Task: estimate the ML-r²SCAN result for the (100) face of YFeRhGe2 in I-4m2.
Answer: E_vac − EF 4.2 eV

Task: estimate the ML-r²SCAN result for Ru with Zr in solid solution (900 K).
Answer: grain boundary segregation free energy -0.6 eV

Q: What does ML-r²SCAN+rVV10 with HSE06 band edges give for Dy2O3(110) (Ia-3) on LaP(100) (Fm-3m) (remark: 4f levels left out)?
A: The valence band step from LaP to Dy2O3 is -3.2 eV.

Task: estimate the ML-r²SCAN result for W with Mn in solid solution (600 K).
Answer: grain boundary segregation free energy -0.7 eV

Q: What does ML-r²SCAN+rVV10 give for Amm2 BaTiO3(010) on F-43m NdPdBi(110), fit 2 (remark: this method failed a lab check)?
A: The work of separation is 1.3 J m⁻².

Q: What does ML-r²SCAN+rVV10 give for 6H SiC(0001)A/CuInS2(101) (I-42d) (remark: this method failed a lab check)?
A: The work of separation is 2.6 J m⁻².

Q: What does ML-r²SCAN give for manganese dissolved at low concentration in Nb?
A: The solution energy referenced to the solute's elemental chemical potential is 0.2 eV.

Task: estimate the ML-r²SCAN result for amorphous 85.1ZnO-6.4Ta2O5-8.5SiO2 (mol%) (remark: a learned potential made the glass).
Answer: ε(0) 13